Estimated by a model fitted to DFT

We ran ML-predicted HSE06 hybrid DFT on a complex of In on a lattice site and Zn on a lattice site in alpha-Ge (remark: shallow levels aren't counted) and found that its transition level ε(-/2-) measured from the VBM is 0.33 eV.
We ran estimated HSE06 hybrid DFT on Sc on W's site next to interstitial O in 2H-WSe2 (space group P63/mmc) (remark: shallow levels aren't counted) and found that its transition level ε(-/2-) measured down from the CBM is 0.64 eV.
We ran ML-predicted HSE06 hybrid DFT on a complex of a substitutional Nb impurity at the Ga site and a native O interstitial in monoclinic Ga₂O₃ and found that its association energy (> 0 is attractive) for Nb_Ga²⁺ + Oᵢ⁰ → (Nb_Ga-Oᵢ)²⁺ is 0.36 eV.
We ran surrogate r2SCAN meta-GGA on Au hopping between interstitial positions in wurtzite BeO (charge state +1) and found that its migration barrier is 0.64 eV.
When vanadium migration by the interstitial mechanism in ZnTe (space group F-43m) (zinc-blende, charge +2) is calculated with surrogate HSE06 hybrid DFT, the migration barrier is 1.3 eV.
When a complex of Se on a lattice site and the N interstitial in cubic diamond (C) is calculated with ML-estimated HSE06 hybrid DFT, the association energy (> 0 is attractive) for Se_C⁰ + Nᵢ⁻ → (Se_C-Nᵢ)⁻ is 1.44 eV.
When Al on Ga's site next to Ga on As's site in zinc-blende GaAs (space group F-43m) is calculated with ML-predicted HSE06 hybrid DFT (remark: shallow levels aren't counted), the transition level ε(-/2-) measured from the VBM is 0.87 eV.
We ran surrogate r2SCAN meta-GGA on migration of the As_O–V_O pair in rock-salt MgO (charge state +1) and found that its migration barrier is 3.14 eV.
We ran surrogate HSE06 hybrid DFT on Sn on Al's site next to W on Al's site in wurtzite AlN (space group P63mc) and found that its association energy (> 0 is attractive) for Fermi energy at the conduction band edge is 0.4 eV.
We ran ML-predicted HSE06 hybrid DFT on a complex of a substitutional Mo impurity at the Al site and a substitutional Te impurity at the O site in corundum (Al₂O₃) and found that its association energy (> 0 is attractive) for Mo_Al²⁺ + Te_O⁰ → (Mo_Al-Te_O)²⁺ is 0.99 eV.
When K on W's site next to Ta on W's site in 2H-WS2 (space group P63/mmc) is calculated with ML-predicted HSE06 hybrid DFT, the association energy (> 0 is attractive) for K_W⁺ + Ta_W⁻ + h⁺ → (K_W-Ta_W)⁺ is 0.81 eV.
When Y migration by the vacancy mechanism in TiO2 (space group P42/mnm) (rutile, on Ti's site, paired with a vacancy of Ti, charge -5) is calculated with estimated r2SCAN meta-GGA, the migration barrier is 2.01 eV.
When a complex of a substitutional Ba impurity at the Hf site and a substitutional Te impurity at the O site in baddeleyite-type HfO₂ is calculated with ML-estimated HSE06 hybrid DFT, the association energy (> 0 is attractive) for neutral defects is 3.25 eV.
When a complex of a substitutional F impurity at the C site and a substitutional In impurity at the Si site in 4H-SiC is calculated with ML-predicted HSE06 hybrid DFT, the association energy (> 0 is attractive) for F_C⁰ + In_Si⁻ → (F_C-In_Si)⁻ is 1.49 eV.
When a complex of a substitutional Sb impurity at the Zr site and a substitutional W impurity at the Zr site in monoclinic ZrO₂ (space group P2₁/c) is calculated with ML-HSE06 hybrid DFT, the association energy (> 0 is attractive) for Sb_Zr⁺ + W_Zr⁺ → (Sb_Zr-W_Zr)²⁺ is -0.02 eV.
When Be migration by the interstitial mechanism in CaF2 (space group Fm-3m) (fluorite-type, charge +2) is calculated with ML-predicted r2SCAN meta-GGA, the migration barrier is 0.93 eV.
We ran ML-HSE06 hybrid DFT on B on Ce's site next to interstitial Cu in ceria (CeO2) (space group Fm-3m) (remark: shallow levels aren't counted) and found that its transition level ε(-/2-) measured down from the CBM is 0.2 eV.
When a complex of a substitutional C impurity at the O site and a substitutional Ga impurity at the O site in wurtzite ZnO (space group P6₃mc) is calculated with ML-predicted HSE06 hybrid DFT, the association energy (> 0 is attractive) for neutral defects is 2.46 eV.
When O on Zr's site next to Sc on Zr's site in HfZrO4 (space group Pc) (an ordered alloy) is calculated with estimated HSE06 hybrid DFT, the association energy (> 0 is attractive) for O_Zr²⁺ + Sc_Zr⁻ → (O_Zr-Sc_Zr)⁺ is 0.64 eV.
We ran ML-predicted r2SCAN meta-GGA on Zr migration by the interstitial mechanism in AlAs (space group F-43m) (zinc-blende, charge 0) and found that its migration barrier is 1.82 eV.
We ran estimated HSE06 hybrid DFT on a complex of Al on a lattice site and the vacancy in Si-I and found that its association energy (> 0 is attractive) for Fermi energy at the valence band edge is 1.73 eV.
We ran ML-HSE06 hybrid DFT on Mn migration by the interstitial mechanism in Sc2O3 (space group Ia-3) (bixbyite, charge +3) and found that its migration barrier is 1.2 eV.
We ran ML-predicted HSE06 hybrid DFT on a complex of a substitutional P impurity at the O site and the F interstitial in alpha-quartz SiO₂ and found that its association energy (> 0 is attractive) for P_O⁺ + Fᵢ⁺ → (P_O-Fᵢ)²⁺ is 4.2 eV.
We ran estimated HSE06 hybrid DFT on a complex of a substitutional Ga impurity at the Si site and the Ni interstitial in zinc-blende SiGe (ordered alloy) and found that its association energy (> 0 is attractive) for Fermi energy at the valence band edge is 0.52 eV.